Crystal & Space group & Method & Remark & Highest zone-center phonon [cm⁻¹] \\
\hline
MgO$_{6}$Si$_{2}$Sn & C2/c, monoclinic & ML-r2SCAN & without LO-TO splitting & 1087 \\
ZrBr4 & P2/c & ML-r²SCAN+rVV10 & without LO-TO splitting & 277 \\
Bi$_{6}$La$_{4}$Te$_{15}$ & P-62c, hexagonal & ML-r²SCAN+rVV10 & without LO-TO splitting & 158 \\
Br$_{6}$Cs$_{3}$U & P2$_{1}$/c, monoclinic & ML-r²SCAN+U+rVV10 & without LO-TO splitting & 160 \\
CaCu$_{3}$Ir$_{4}$O$_{12}$ & Im-3, cubic & ML-r2SCAN & without LO-TO splitting & 650 \\
CoCrMnO$_{4}$ & P4$_{1}$22, tetragonal & ML-r²SCAN+U & without LO-TO splitting & 669 \\
AgAlCdF$_{6}$ & P-31c, trigonal & ML-r2SCAN & without LO-TO splitting & 605 \\
V9Se8 & P1 & ML-r2SCAN & without LO-TO splitting & 311 \\
Ag$_{7}$In$_{8}$Mg$_{16}$NaSe$_{28}$Te$_{4}$ & C2, monoclinic & ML-r²SCAN+rVV10 & without LO-TO splitting & 310 \\
AlBiO$_{5}$Sr$_{2}$ & Pc, monoclinic & ML-HSE06 & without LO-TO splitting & 810 \\
Na2CaPuF8 & I-4m2 & ML-r²SCAN+U & without LO-TO splitting & 486 \\
LaNTe$_{2}$Zr & Pnma, orthorhombic & ML-r2SCAN & without LO-TO splitting & 643 \\
O$_{12}$Sb$_{5}$Y$_{3}$ & I-43m, cubic & ML-r2SCAN & without LO-TO splitting & 704 \\
triclinic ErTlCuSBr7 & P-1 & ML-r²SCAN+rVV10 & without LO-TO splitting & 395 \\
Al$_{4}$MnO$_{16}$Te$_{2}$Ti & P1, triclinic & ML-r²SCAN+U & without LO-TO splitting & 826 \\
K5CuAs2 & P63/mmc & ML-r²SCAN+rVV10 & without LO-TO splitting & 292 \\